Approximate values from a learned model for possibly hypothetical materials.

Calculations on OPt6Zn (space group Fm-3m) with ML-r2SCAN yield a shear modulus of 61 GPa.

Calculations on Lu6CdHg2Se12 (space group C2/c) with ML-r2SCAN+rVV10 yield a shear modulus of 23.4 GPa.

Calculations on Cs5(O2)Br3 (space group C2/m) with ML-r2SCAN+rVV10 yield a shear modulus of 6.4 GPa.

With ML-r2SCAN, we obtain for SrYNi10 (space group P-6m2) a shear modulus of 68 GPa.

Calculations on Ti4ON4 (space group Cmcm) with ML-r2SCAN yield a shear modulus of 157 GPa.

Calculations on Mn3Fe6AgSb2Mo (space group P4/mmm) with ML-r2SCAN yield a shear modulus of 47.2 GPa.

Calculations on Mg4NiO5 (space group C2/m) with ML-r2SCAN+U yield a shear modulus of 128 GPa.

With ML-r2SCAN, we obtain for FeC (iron monocarbide) (space group Fm-3m) a shear modulus of 132 GPa.